Estimates, from a fitted model

compound | ML-estimated mean atomic volume [Å^3]
PtMgY2O6 11.57
ZnH6Br2N4Cl2O6 13.89
BaLaF4 17.65
H2Os3C8Se2O8 16.79
NaAg2AsO4 14.19
BaHfTl2Se4 29.9
Bi3InO6 15.88
Zr3SrO 20.7
TaH8N2F7 9.03
CsY5PbO9 15.88
MnGeRu 14.04
HGdSiO4 10.96
CoBi2F12 (P-1) 14.25
Cs0.96Rb0.04AuF4 20.0
monoclinic La2CoIr0.9Ti0.1O6 (P21/c) 12.37
Ga3Cl3O 23.6
Si10H3IBr2N2Cl2 21.7
IrScSi 15.73
Mo2CoH16O8F10 9.69
BaNaCO3F 15.05
Mg6FeCs3N6 17.38
monoclinic RbH5Cl2O6F4 (P21/c) 13.10
Na3F8 13.04
InHf6N5 13.30